Machine-learning estimates, not calculations

rhombohedral ferric oxide (0001) covered by rhombohedral barium hexafluorostannate (11-20)
functional: ML-r2SCAN+rVV10
interface separation energy: 0.49 J m-2

orthorhombic dimolybdenum carbide (010) covered by tetragonal MnIr (112)
functional: ML-r2SCAN+rVV10
interface separation energy: 4.31 J m-2

P3121 Te(10-10) on R-3m RbSmSe2(10-14)
functional: ML-r2SCAN+rVV10
interface separation energy: 0.37 J m-2

orthorhombic CsS (101) covered by orthorhombic Na2PtO2 (011)
functional: ML-r2SCAN+rVV10
interface separation energy: 0.58 J m-2

scandium (0001)/hafnium disilicide (111) (C49 type)
functional: ML-r2SCAN+rVV10
remark: this method has passed no lab check, and failed one on pairs that react
work of interfacial separation per unit area: 3.57 J m-2

monoclinic scandium disilicate (010) covered by tetragonal PdHg (101)
functional: ML-r2SCAN+rVV10
remark: this method failed a lab check: work of separation
interface separation energy: 0.68 J m-2

tetragonal titanium trialuminide (101) covered by γ′-Cu3Al (001)
functional: ML-r2SCAN+rVV10
interface separation energy: 3.13 J m-2

cubic thorium mononitride (100) covered by monoclinic niobium ditelluride (10-1)
functional: ML-r2SCAN+rVV10
interface separation energy: 1.21 J m-2

Pm-3m ScPt(110) on Fm-3m Ba2MgWO6(110)
functional: ML-r2SCAN+rVV10
remark: this method failed a lab check: work of separation
interface separation energy: 1.61 J m-2

P42/mnm MoO2(100) on I-42d CuBSe2(110)
functional: ML-r2SCAN+rVV10
remark: this method failed a lab check: work of separation
interface separation energy: 1.11 J m-2

cubic strontium zirconate (100) covered by tetragonal CuAu (001)
functional: ML-r2SCAN+rVV10
remark: this method failed a lab check: work of separation
interface separation energy: 1.91 J m-2

lanthanum (001)/lithium gallate (010) (β-NaFeO2 type)
functional: ML-r2SCAN+rVV10
remark: this method failed a lab check: a work of adhesion's change between two substrates
work of interfacial separation per unit area: 2.23 J m-2